# Predictions of a model fitted to DFT for real and hypothetical materials

Crystal  Method  Remark  Electron barrier from the first layer into the second [eV]
Ba0.5Pb0.5Hf0.5Ti0.5O3/Ba0.5Sr0.5Zr0.75Sn0.25O3 on KNbO3(001)  an ML model of a dielectric-dependent hybrid+SOC  this method failed a lab check  1.41